Estimated by a model fitted to DFT

| Formula | Symmetry | System | Functional | Remark | (0/1-) thermodynamic transition level above the valence band edge [eV] |
|---|---|---|---|---|---|
| monoclinic HfO2 | P21/c | fluorine dopant on an oxygen site paired with an interstitial sodium atom | ML-predicted HSE | shallow levels aren't counted | 5.6 |